# Neural-network predictions (not calculations)

## NiCuAg4 (112) surface [#123]
ML-r2SCAN results
surface energy γ: 1.14 J/m^2

## Zr2NiAl3 (11-20) surface [#166]
ML-r²SCAN+rVV10 results
surface energy γ: 2.17 J/m^2